Estimates, from a fitted model

Columns: ML-estimated transverse acoustic velocity [km/s]; ML-estimated melting point [K]; ML-estimated atomic volume [Å³ per atom]; ML-estimated polycrystalline bulk modulus [gigapascals]
NbMoPd6 | 2.71, 1700, 14.84, 210
Ge0.95Si0.05O2 | 2.95, 1300, 12.64, 67
InTeAg3Se2 | 1.34, 1000, 25.6, 37
LuPSe4 (I4_1/amd, tetragonal) | 1.79, 1200, 25.8, 40
Pr0.1Ti0.9B1.97 | 6.9, 3100, 9.24, 230
Fe3C2 (R32, rhombohedral) | 3.69, 1600, 9.08, 210
CdSnSb2 (I-42d, tetragonal) | 1.82, 680, 33.9, 48
Cu2.95Ag0.05SbSe4 | 1.99, 880, 22.7, 62